Estimated by a model fitted to DFT

At the surrogate HSE06 level, substitutional B on the Hf sublattice paired with N on the O site in monoclinic HfO2 shows a stabilization energy of the pair in B_Hf(-1) + N_O(+3) → B_Hf–N_O(+2) of 3.75 eV.

According to surrogate HSE06, the nearest-neighbour pair of a single K interstitial and the Al_C substitutional defect in diamond has a binding energy (positive if they attract) (Fermi level at mid-gap) of 1.25 eV.

At the estimated r2SCAN level, P(Ni) diffusing via V(Ni) in Ni [Fm-3m] (fcc) shows a hopping barrier for long-range diffusion of 1.19 eV.

At the ML-HSE06 level, one Ti atom in place of a host W atom and an extra Cu atom between lattice sites side by side in tungstenite (WS2) [P63/mmc] shows an energy released by the reaction Ti_W(-2) + Cu_i(+1) → Ti_W–Cu_i(-1) of 1.26 eV.

At the ML-estimated HSE06 level, one S atom in place of a host O atom in the first coordination shell of a single Mg atom replacing Zr in HfZrO4 [Pc] (an ordered alloy) (remark: shallow levels aren't counted) shows a ε(0/-2) measured down from the conduction band edge of 2.94 eV.

According to ML-HSE06, a nearest-neighbor pair of substitutional Na on the Si sublattice and I at a N site in beta-Si3N4 [P63/m] (remark: shallow levels aren't counted) has a 0/-1 level below the conduction band minimum of 3.41 eV.

At the estimated HSE06 level, Cd interstitial carrying total charge +2 in 4H-SiC shows a diffusion barrier of 1.4 eV.

At the estimated HSE06 level, In on La's site next to In on La's site in hexagonal La2O3 [P-3m1] shows a binding energy (positive if they attract) (In_La(0) + In_La(+1) → In_La–In_La(+1)) of 0.27 eV.

According to estimated r2SCAN, Ni_Ga–V_Ga pair, q = -2 in Ga2O3 (β-phase) has a rate-limiting migration barrier of 2.35 eV.

At the ML-estimated HSE06 level, a nearest-neighbor pair of a F_Se substitution and beryllium substituting for tungsten in 2H-WSe2 [P63/mmc] shows a pair binding energy for a Fermi level at the valence band's top of 1.18 eV.

According to estimated HSE06, the Al_Zn substitutional defect and the Na_Zn substitutional defect side by side in zinc-blende ZnTe has a binding energy (positive if they attract) (Fermi level at the conduction band's bottom) of 0.39 eV.

According to surrogate HSE06, substitutional Al on the Sc sublattice next to a Li interstitial in bixbyite Sc2O3 has a binding energy for all-neutral constituents of 0.67 eV.

According to estimated HSE06, one La atom in place of a host Ge atom and the N-on-O substitution side by side in hexagonal GeO2 (remark: shallow levels aren't counted) has a ε(+1/0) − E_V of 2.31 eV.

According to estimated r2SCAN, vanadium migration by the interstitial mechanism in BeO [P63mc] (wurtzite, charge +2) has a migration barrier of 1.83 eV.

At the ML-predicted r2SCAN level, migration of interstitial In in ZnO [P63mc] (wurtzite, charge +1) shows an energy barrier for diffusion (excluding formation) of 0.78 eV.

At the estimated HSE06 level, Ba substituting for Ce and substitutional Re on the Ce site side by side in fluorite CeO2 (remark: shallow levels aren't counted) shows a E(0/-1) − E_VBM of 2.94 eV.